Surrogate-model predictions

According to ML-predicted DFT-HSE06, the C_O-Sn_Hf associate in polar orthorhombic HfO2 in Pca2_1 has an E_bind (Fermi energy at the conduction band edge, isolated defects minus complex) of -0.36 eV.